Task: estimate the ML-r2SCAN result for the Gd–Ga antisite pair in Gd2Ga4O9 [Pbam] (charge: 0).
Answer: close anti-site pair energy 2.21 eV